Q: What does ML-r2SCAN give for an Al$_6$CdCo$_2$(11$\bar{2}$0) slab in R$\bar{3}$m?
A: The surface energy is 1.34 J/m2.

Q: What does ML-r²SCAN+rVV10 give for a Mn$_4$S$_3$Se(100) slab in P$\bar{4}$3m?
A: The surface energy is 0.84 J/m2.